{"compound": "MgSn3Se4S2F2", "space_group": "No. 166", "system": "temperature: 300", "method": "ML-r2SCAN+rVV10", "mean κ_lat at 300 K with no phonon–isotope scattering (r2SCAN phonon BTE) [W m-1 K-1]": 6.8}
{"compound": "TiRuSi", "space_group": "Pnma", "method": "ML-r2SCAN", "bulk elastic modulus [GPa]": 203}
{"compound": "ordered K0.5Na2Li0.5Sb0.5As0.5", "space_group": "No. 166", "method": "ML-r2SCAN+rVV10", "electron effective mass m* [m_0]": 0.156}
{"compound": "SrAl2CoIr4Rh2", "space_group": "P-1", "method": "ML-r2SCAN", "modulus of rigidity (G) [GPa]": 73}
{"compound": "Ta2NiGa3", "space_group": "No. 194", "method": "ML-r2SCAN", "modulus of rigidity (G) [GPa]": 113}
{"compound": "Pr2Nd6Br2Cl6O7", "space_group": "No. 115", "method": "ML-r2SCAN+rVV10", "remark": "without LO-TO splitting", "highest-frequency Γ mode without LO–TO splitting [cm-1]": 519}
{"compound": "Pu3Bi2P3", "space_group": "No. 161", "method": "ML-r2SCAN+rVV10", "E_f [eV per atom]": -1.00}
{"compound": "amorphous Zr41Ta23Mg19Y17 oxide", "method": "ML-r2SCAN+rVV10", "remark": "a learned potential made the glass", "density [g/cm3]": 5.94}
{"compound": "Y2W2O9", "space_group": "No. 82", "method": "ML-r2SCAN", "effective mass of a hole (m*h) [m_0]": 5.0}
{"compound": "Sc4Ga4O11", "space_group": "No. 1", "method": "ML-r2SCAN", "bulk elastic modulus [GPa]": 157}
{"compound": "amorphous 82B2O3·18Ta2O5", "method": "ML-r2SCAN+rVV10", "remark": "a learned potential made the glass", "density [g/cm3]": 3.33}
{"compound": "Cs2MgTe2", "space_group": "No. 72", "method": "ML-r2SCAN+rVV10", "modulus of rigidity (G) [GPa]": 5.9}
{"compound": "Ge2TeO6(10-11)", "space_group": "No. 162", "system": "from the bulk band edges", "method": "ML-r2SCAN", "IP [eV]": 6.34}
{"compound": "β-(AlxGa1−x)2O3 (x = 0.375)/β-(AlxGa1−x)2O3 (x = 0.75) (substrate: β-Al0.5In0.25Ga1.25O3(−201))", "method": "an ML model of a dielectric-dependent hybrid+SOC", "remark": "this method failed a lab check", "conduction band discontinuity ΔEc (positive if higher in the second layer) [eV]": 0.61}
{"compound": "ordered Ba0.5Ca0.5S", "space_group": "No. 123", "method": "ML-r2SCAN+rVV10", "modulus of rigidity (G) [GPa]": 31.5}
{"compound": "ZrZn on an InP(110) substrate", "method": "ML-r2SCAN with HSE06 band edges", "remark": "this method failed a lab check", "n-type Schottky barrier [eV]": 0.27}